# Output of a DFT surrogate (not calculations)

Pd(111) on top of V-terminated V3Si(111) (A15 structure) by ML-r²SCAN+rVV10 (remark: this method failed a lab check) -> work of separation 4.75 J m-2
Pt(111) on Ca-ended CaTiO3(010) (orthorhombic perovskite structure) by ML-r²SCAN+rVV10 (remark: this method failed a lab check) -> work of separation 1.17 J m-2
Bi(0001) on top of Sr-terminated SrHfO3(010) (orthorhombic perovskite structure) by ML-r²SCAN+rVV10 (remark: this method failed a lab check) -> work of separation 0.36 J m-2
Re(0001) on top of Al-terminated Ti2AlC(0001) (211 MAX structure) by ML-r²SCAN+rVV10 (remark: this method failed a lab check) -> work of separation 4.24 J m-2